At the ML-DFT-r2SCAN level, the Sr-Ir-Pd-Pt compound Sr8IrPdPt2 [P-31m] shows a σ_abs/V for a small spherical nanoparticle in water at λ = 700–1350 nm of 7.42 μm²/μm³. According to ML-DFT-r2SCAN, HfAu4Fe5 [C2] has a σ_abs/V for a small spherical nanoparticle in water at λ = 700–1350 nm of 4.51 μm²/μm³.